Predictions of a model fitted to DFT for known or invented materials (not simulated directly).

Calculations on Ni5Pt [Cm, #8] with ML-r²SCAN yield a spin polarization of the current of 46 %.
With ML-r²SCAN shifted to the HSE06 gap, we obtain for F8K2Pt [C2/m, #12] a limiting efficiency of a 0.5-micrometre-thick solar cell based on the direct absorption spectrum of 6.7 %.
Calculations on Ni17S18 [R-3m, #166] with ML-r²SCAN yield a g(EF) of 0.496 per eV per atom.
With ML-r²SCAN+rVV10 with HSE06 band edges, we obtain for tetragonal BaS3 (001) covered by tetragonal Ag2BaGeS4 (001) a conduction band offset ΔEc (positive if lower in BaS3) of 0.27 eV.
Calculations on As2CuNiSr [I-4m2, #119] with ML-r²SCAN yield an unscreened free-electron (Drude) plasma energy of 4.27 eV.
Calculations on Ir6Ag5 [C2/m] with ML-r²SCAN yield a lightness (L*) of 86.0.
Calculations on F8In2Mo [P-1, #2] with ML-r²SCAN+U yield a maximum phonon gap width Δω_max of 30 cm^-1.
With ML-r²SCAN, we obtain for LiNaZrSe3 [P21/m] a me* (DOS) of 1.77 m_0.
With ML-r²SCAN, we obtain for Fe2K3Se6V4 [Immm, #71] a spin polarization of the current of -43 %.
Calculations on Cs2Li2TiTe4 [C222] with ML-r²SCAN+rVV10 shifted to the HSE06 gap yield a n(0) of 2.31.
Calculations on Zr9UGa3Sb2Mo [P2/m] with ML-r²SCAN yield a μ_0M_s of 0.009 T.
With ML-r²SCAN + spin-orbit coupling, we obtain for BiF5Mg [P212121, #19] a magnitude of the valence-band spin splitting of 1.52 meV.
With ML-r²SCAN, we obtain for weberite-type NbNd3O7 [Cmcm, #63] an effective mass of holes in the c direction of 2.77 m_0.
Calculations on LaMgPd4Sn2 [R-3m] with ML-r²SCAN yield an elastic constant C13 of 72 GPa.
Calculations on Ca14Cl7Fe14Ge5O39 [Cm, #8] with ML-r²SCAN yield a largest local moment of 3.67 Bohr magnetons.
With ML-r²SCAN+rVV10 and r²SCAN, we obtain for Ir4Lu3S12Sc [P2/c, #13] an elastic constant C44 of 52.9 GPa.